compound; method; remark; energy of formation [eV per atom]
amorphous Al51Sr33Ta16 oxide; ML-DFT (r2SCAN); a learned potential made the glass; -3.2
amorphous Sn32Sb18Si9Se41; ML-r²SCAN+D3; a learned potential made the glass; -0.2